Learned estimates of DFT results for real and hypothetical materials.

Q: What does ML-r²SCAN+rVV10 give for a stack of two MnSbSe2F monolayers (remark: this method failed a lab check)?
A: The interfacial work of separation is 0.351 J/m².